Surrogate-model predictions

Q: What does estimated HSE06 give for interstitial C next to interstitial O in α-Al2O3?
A: The complex binding energy, C_i(-2) + O_i(-2) → C_i–O_i(-4) is -0.1 eV.

Task: estimate the ML-predicted HSE06 result for Bi on Si's site next to vanadium (V, which isn't a vacancy) on Si's site in 4H-SiC in P63mc.
Answer: binding energy of the complex for Bi_{Si}• + vanadium_{Si}× → (Bi_{Si}–vanadium_{Si})• (> 0 is attractive) 0.23 eV